crystal & space group & case & method & remark & transition level above valence band (0/-1) [eV] \\
\hline
Al3Sn2F17 & No. 166 & interstitial tin & ML-r²SCAN with HSE06 band edges & further charges may be stable & 6.36 \\
ordered Mg0.2Zn0.8Te & No. 156 & magnesium vacancy defect & ML-HSE06 & further charges may be stable & 0.34 \\
Mg3O2Se & No. 139 & oxygen vacancy defect & ML-DD-RSH-CAM & further charges may be stable & 4.33 \\
Sr3PbS4 & R3m & P on S's site & ML-r²SCAN with HSE06 band edges & further charges may be stable & 0.44 \\